Approximate values: calculated results with some random noise added.

As for N replacing Ge or Si at the interface between Si0.75Ge0.25 and the Si(001) substrate (1.69·10¹⁴ at./cm²) (remark: another sort of site lies lower; the alloy is an ordered stand-in; a nearly equal site gives another shift), the band offset shift (Si0.75Ge0.25 − Si) with approximate HSE06 comes out at about 0.1 eV.
Going by approximate r2SCAN, the band offset shift (Si0.5Ge0.5 − Si) for Sn replacing Ge or Si at the interface between Si0.5Ge0.5 and the Si(001) substrate (0.84·10¹⁴ at./cm²) (remark: the alloy is an ordered stand-in) should be about -0.01 eV.
For interstitial O at the Si0.5Ge0.5/Ge(001) interface (1.55·10¹⁴ at./cm²) (remark: the alloy is an ordered stand-in), the band offset shift (Si0.5Ge0.5 − Ge) at the approximate HSE06 level of theory is 0.1 eV.
Turning to Sn in place of Si at the interface of GaP on Si(001) (1.69×10¹⁴ per cm²), the approximate r2SCAN band offset shift (GaP − Si) amounts to 0.03 eV.
For Pb in place of Ge or Si at the interface of Ge on Si(001) (1.69×10¹⁴ per cm²), we find the approximate HSE06 change in band offsets (germanium relative to silicon) to be -0.02 eV.
Method: approximate HSE06; property: change in band lineup (In0.5Al0.5P minus In0.5Ga0.5P); structure: Sb substituting for P at the In0.5Al0.5P/In0.5Ga0.5P(001) heterointerface (1.55·10¹⁴ at./cm²); value: about 0.0 eV.
For P in place of Sb at the interface of InAs on GaSb(001) (1.33×10¹⁴ per cm²), the change in band lineup (InAs minus GaSb) at the approximate HSE06 level of theory is about 0.0 eV.
Approximate r2SCAN change in band lineup (Al0.25Ga0.75As minus GaAs) for In substituting for Al or Ga at the Al0.25Ga0.75As/GaAs(001) interface (0.78·10¹⁴ at./cm²): -0.01 eV.
